Estimates for ideal, clean interfaces

| compound | theory | remark | work of separation [J/m²] |
|---|---|---|---|
| Fm-3m Al(111) on Pmmn CrSBr(001) | estimated r²SCAN+rVV10 | this method failed a lab check: work of separation | 0.2 |
| monoclinic LuNbO4 (110) covered by fluorite-type PtIn2 (110) | estimated r²SCAN+rVV10 | this method failed a lab check: work of separation | 0.8 |
| monoclinic TaSb2 (001) covered by tetragonal Co2B (110) | estimated r²SCAN+rVV10 | - | 4.2 |
| tetragonal Cu2HgSiTe4 (001) covered by cubic YSb (100) | estimated r²SCAN+rVV10 | this method failed a lab check: work of separation | 1 |
| cubic GaSb (110) covered by hexagonal Cr2AlC (10-10) | estimated r²SCAN+rVV10 | this method failed a lab check: work of separation | 1.3 |
| tetragonal La2O2Te (101) covered by rhombohedral Ge4As2Te7 (0001) | estimated r²SCAN+rVV10 | - | 0.4 |
| rock-salt LiI (111) covered by hexagonal CdSe (11-20) | estimated r²SCAN+rVV10 | - | 0.3 |
| rhombohedral BaSnF6 (11-20) covered by cubic CoSi (100) | estimated r²SCAN+rVV10 | this method failed a lab check: work of separation | 0.4 |
| P4132 Nb3Al2C(100) on Fm-3m BaS(100) | estimated r²SCAN+rVV10 | this method failed a lab check: work of separation | 1.1 |
| cubic LaMg (100) covered by L12 ThRh3 (110) | estimated r²SCAN+rVV10 | - | 4.1 |
| fcc Al (111) covered by C15 HfMo2 (111) | estimated r²SCAN+rVV10 | - | 4.2 |
| Ir(111) on MoN(10−10) (δ-MoN structure) | estimated r²SCAN+rVV10 | this method has passed no lab check, and failed one on pairs that react | 3 |
| fcc Ag (111) covered by trigonal TiSe2 (0001) | estimated r²SCAN+rVV10 | - | 1.1 |
| hexagonal Tb (10-11) covered by Heusler Co2FeSi (111) | estimated r²SCAN+rVV10 | - | 3.8 |
| NiAl (110) on a tungsten carbide-type MoC (10−11) substrate | estimated r²SCAN+rVV10 | this method has passed no lab check, and failed one on pairs that react | 3.2 |
| P4/mmm MnPt(110) on Fm-3m Ir(111) | estimated r²SCAN+rVV10 | - | 4.6 |
| Pm-3m SrZrO3(110) on Imma BaPbO3(100) | estimated r²SCAN+rVV10 | - | 2.9 |
| Zn (0001) on a N-terminated ε-Fe2N-type Ta2N (0001) substrate | estimated r²SCAN+rVV10 | this method has passed no lab check, and failed one on pairs that react | 1 |
| antiperovskite Ti3AlN (100) covered by hexagonal VB2 (10-12) | estimated r²SCAN+rVV10 | - | 4.5 |
| L10 NbIr (101) covered by hexagonal LaGa2 (10-12) | estimated r²SCAN+rVV10 | - | 2.7 |
| hexagonal NbSe2 (0001) covered by tetragonal MoO2 (001) | estimated r²SCAN+rVV10 | - | 1.1 |
| trigonal Ti2O (10-10) covered by tetragonal CuMnAs (001) | estimated r²SCAN+rVV10 | - | 3.8 |
| R-3m Cs2O(0001) on P4/mmm Ca3BN3(110) | estimated r²SCAN+rVV10 | - | 0.2 |
| C49 ZrSi2 (021) covered by orthorhombic PtSi (101) | estimated r²SCAN+rVV10 | - | 2.9 |
| P63/mmc Zr(10-10) on P63/mmc Ti(10-10) | estimated r²SCAN+rVV10 | - | 3.8 |
| rhombohedral CrBr3 (0001) covered by trigonal Sb2Te (0001) | estimated r²SCAN+rVV10 | this method failed a lab check: work of separation | 0.2 |
| fcc Ni (111) covered by β-Ta2N (10-10) | estimated r²SCAN+rVV10 | - | 4.1 |
| P-62m Pd2Si(0001) on Fm-3m Pb(111) | estimated r²SCAN+rVV10 | - | 1.9 |
| I4/mmm In(101) on R-3 Mo3Te4(10-11) | estimated r²SCAN+rVV10 | - | 0.9 |
| orthorhombic SrHfO3 (101) covered by cubic Mg3NF3 (100) | estimated r²SCAN+rVV10 | - | 2.6 |
| P-6m2 NbN(10-11) on P63/mmc Ti2AlN(0001) | estimated r²SCAN+rVV10 | - | 4 |
| P-3m1 Sc2C(01-11) on P4/mbm V3B2(100) | estimated r²SCAN+rVV10 | - | 3.4 |